Machine-learning estimates, not calculations

Within estimated r2SCAN+rVV10, C49 ZrSi2(021) on top of CsCl-type TiRe(100) is found to have a separation work of 5.12 J m-2.
cubic LiI(110) on top of orthorhombic LaInO3(001) was studied in estimated r2SCAN+rVV10, where its separation work equals 1.22 J m-2.
Within estimated r2SCAN+rVV10, body-centered cubic Nb(110) on top of cubic Ba3SnO(110) is found to have a separation work of 1.23 J m-2.
Within estimated r2SCAN+rVV10, Mo(110) in contact with CuAl2-type Ni2B(112) (remark: this method has passed no lab check, and failed one on pairs that react) is found to have an ideal work of separation (W_sep) of 4.94 J m-2.
Within estimated r2SCAN+rVV10, tetragonal WB(001) on top of tetragonal Zr2Si(001) is found to have a separation work of 4.44 J m-2.
Within estimated r2SCAN+rVV10, R-3m PtCoO2(0001) on I41/amd GdVO4(100) (remark: this method failed a lab check: work of separation) is found to have a separation work of 1.99 J m-2.
orthorhombic Cr3C2(001) on top of orthorhombic MoP2(111) was studied in estimated r2SCAN+rVV10, where its separation work equals 3.83 J m-2.
Within estimated r2SCAN+rVV10, monoclinic La2SiO5(010) on top of monoclinic Nb2O5(001) is found to have a separation work of 1.46 J m-2.
hexagonal Be(0001) on top of tetragonal LaCuOS(101) was studied in estimated r2SCAN+rVV10 (remark: this method failed a lab check: work of separation), where its separation work equals 1.42 J m-2.
Within estimated r2SCAN+rVV10, P63/mmc Zr(0001) on Cmcm CaAg(001) is found to have a separation work of 2.08 J m-2.
Pm-3m TiIr3(100) on P41212 TeO2(100) was studied in estimated r2SCAN+rVV10 (remark: this method failed a lab check: work of separation), where its separation work equals 2.57 J m-2.
α-W(110) on top of rhombohedral B13C2(01-12) was studied in estimated r2SCAN+rVV10, where its separation work equals 5.36 J m-2.
Within estimated r2SCAN+rVV10, cubic Cs2GeF6(111) on top of rhombohedral GeSb2Te4(0001) is found to have a separation work of 0.17 J m-2.
fluorite-type PtIn2(110) on top of rhombohedral NaRhO2(10-14) was studied in estimated r2SCAN+rVV10 (remark: this method failed a lab check: work of separation), where its separation work equals 1.53 J m-2.
Within estimated r2SCAN+rVV10, wurtz-stannite Cu2MgSiSe4(010) on top of orthorhombic CaCl2(010) is found to have a separation work of 0.39 J m-2.
Pm-3m HoRh(110) on Fd-3m Mg2GeO4(110) was studied in estimated r2SCAN+rVV10 (remark: this method failed a lab check: work of separation), where its separation work equals 2.78 J m-2.
Within estimated r2SCAN+rVV10, P4132 Mo3Al2C(100) on Fm-3m Rh(100) is found to have a separation work of 4.99 J m-2.
Within estimated r2SCAN+rVV10, anti-ThCr2Si2-type Gd2BiO2(101) on top of orthorhombic PdGe(111) is found to have a separation work of 1.46 J m-2.
Within estimated r2SCAN+rVV10, body-centered cubic V(111) on top of hexagonal PtSn(10-10) is found to have a separation work of 3.33 J m-2.
Pm-3m TmIn3(111) on Pm-3m BaNbO3(111) was studied in estimated r2SCAN+rVV10, where its separation work equals 2.3 J m-2.
Pm-3m SrHg(110) on Cmcm La3TaO7(001) was studied in estimated r2SCAN+rVV10 (remark: this method failed a lab check: work of separation), where its separation work equals 1.42 J m-2.
P-3m1 Ta2C(0001) on Im-3m V(100) was studied in estimated r2SCAN+rVV10, where its separation work equals 4.76 J m-2.
Within estimated r2SCAN+rVV10, cubic HoTl(100) on top of C49 HfGe2(010) is found to have a separation work of 3.28 J m-2.
Within estimated r2SCAN+rVV10, R-3m MgB9N(0001) on R-3m B6O(0001) is found to have a separation work of 4.71 J m-2.
α-W(110) on top of monoclinic Y2MoO6(110) was studied in estimated r2SCAN+rVV10 (remark: this method failed a lab check: work of separation), where its separation work equals 2.07 J m-2.
NaCl-type PaAs(100) on top of trigonal La2O3(0001) was studied in estimated r2SCAN+rVV10 (remark: this method failed a lab check: work of separation), where its separation work equals 1.58 J m-2.
P21/m TaS3(10-1) on P63/mmc Zr2InN(10-10) was studied in estimated r2SCAN+rVV10, where its separation work equals 1.48 J m-2.
tetragonal MgF2(101) on top of hexagonal SrAgP(10-10) was studied in estimated r2SCAN+rVV10, where its separation work equals 0.38 J m-2.
Within estimated r2SCAN+rVV10, Pb(001) in contact with andalusite-type Al2SiO5(001) (remark: this method failed a lab check: a work of adhesion's change between two substrates) is found to have an ideal work of separation (W_sep) of 0.43 J m-2.
tetragonal Ni3P(110) on top of cubic ZrN(100) was studied in estimated r2SCAN+rVV10, where its separation work equals 2.52 J m-2.
Within estimated r2SCAN+rVV10, CsCl-type TbMg(100) on top of orthorhombic TiSi(110) is found to have a separation work of 2.77 J m-2.
orthorhombic TiGe2(010) on top of palmierite-type Ba3V2O8(0001) was studied in estimated r2SCAN+rVV10 (remark: this method failed a lab check: work of separation), where its separation work equals 0.36 J m-2.